Surrogate-model predictions

Crystal; Space group; Case; Theory; Remark; Result
germanium; -; complex formed by an interstitial H atom and an interstitial vanadium atom; surrogate HSE; -; binding energy (positive if they attract) (H_i(-1) + vanadium_i(+1) → H_i–vanadium_i(0)) 1.58 eV
rutile GeO2; -; diffusing Pd interstitials in the +1 charge state; ML-predicted HSE06; -; energy barrier for diffusion (excluding formation) 0.39 eV
monoclinic HfO2; -; Fe on Hf's site next to W on Hf's site; ML-HSE06; shallow levels aren't counted; -1/-2 thermodynamic level below the CBM 1.65 eV
zincite (ZnO); -; Lu_Zn substitutional defect immediately neighbouring substitutional Zn on the O site; ML-estimated HSE06; shallow levels aren't counted; +2/+1 level, VBM-referenced 1.44 eV
zinc-blende ZnTe; -; Al(i) in charge state +3; ML-predicted HSE06; -; migration barrier 1.17 eV
YF3; Pnma; migration of interstitial Br, orthorhombic, charge +1; ML-estimated HSE06; -; energy barrier for diffusion (excluding formation) 0.94 eV
zinc-blende ZnSe; -; Cl substituting for Se paired with Fe at a Zn site; surrogate HSE06; -; binding energy (attraction positive) for Cl_Se(+1) + Fe_Zn(0) → Cl_Se–Fe_Zn(+1) 0.24 eV
wurtzite AlN; -; Zr occupying one Al site immediately neighbouring the Sc_Al substitutional defect; ML-HSE06; -; binding energy with pair and constituents neutral 0.35 eV